{"formula": "a-SiO2/Mn3Cd interface", "xc": "ML-DFT-r2SCAN", "remark": "a learned potential made the glass", "rigid work of separation [J/m2]": 0.26}
{"formula": "a-Al2O3/crystalline Ti3SbN4 interface", "xc": "ML-DFT-r2SCAN", "remark": "a learned potential made the glass", "rigid work of separation [J/m2]": 1.19}
{"formula": "a-Al2O3/TiTa interface", "xc": "ML-DFT-r2SCAN", "remark": "a learned potential made the glass", "rigid work of separation [J/m2]": 3.68}
{"formula": "a-ZrO2/Mo3Cd interface", "xc": "ML-DFT-r2SCAN", "remark": "a learned potential made the glass", "rigid work of separation [J/m2]": 1.32}
{"formula": "a-Al2O3/In3Cu interface", "xc": "ML-DFT-r2SCAN", "remark": "a learned potential made the glass", "rigid work of separation [J/m2]": 0.40}
{"formula": "a-ZrO2/Zn3Co interface", "xc": "ML-DFT-r2SCAN", "remark": "a learned potential made the glass", "rigid work of separation [J/m2]": 0.92}
{"formula": "a-HfSiO4/largely disordered Pt3Sr interface", "xc": "ML-DFT-r2SCAN", "remark": "a learned potential made the glass", "rigid work of separation [J/m2]": 1.91}
{"formula": "a-ZrO2/crystalline Y interface, with 2 interfacial O atoms per nm²", "xc": "ML-DFT-r2SCAN", "remark": "a learned potential made the glass", "rigid work of separation [J/m2]": 5.12}